| Crystal | Functional | Remark | Result |
|---|---|---|---|
| InAs0.875P0.125–In0.1875Ga0.8125As0.75P0.25 heterointerface grown on GaAs(110) | ML-HSE06 + spin-orbit coupling | this method failed a lab check | conduction band discontinuity ΔEc (positive if higher in In0.1875Ga0.8125As0.75P0.25) 0.48 eV |
| GaAs0.5625Sb0.4375–Hg0.375Mg0.625Se heterointerface grown on MgS0.8125Te0.1875(001) | ML-HSE06 + spin-orbit coupling | this method failed a lab check | conduction band discontinuity ΔEc (positive if higher in Hg0.375Mg0.625Se) -0.44 eV |